Estimates from a network trained on simulations for possibly hypothetical materials

## Mg2Mo3WSe14 in P-1
ML-r2SCAN shifted to the HSE06 gap results
theoretical maximum power conversion efficiency of a 0.5 μm thick solar cell from direct absorption: 25.5 %

## monoclinic Cr2MoF5 in No. 15
ML-r2SCAN+U shifted to the HSE06 gap results
theoretical maximum power conversion efficiency of a 0.5 μm thick solar cell from direct absorption: 5.2 %

## orthorhombic Li6Ca4Ta2GaN9 in No. 58
ML-r2SCAN shifted to the HSE06 gap results
theoretical maximum power conversion efficiency of a 0.5 μm thick solar cell from direct absorption: 0.3 %

## monoclinic V(BF4)F in No. 15
ML-r2SCAN+U shifted to the HSE06 gap results
theoretical maximum power conversion efficiency of a 0.5 μm thick solar cell from direct absorption: 0.0 %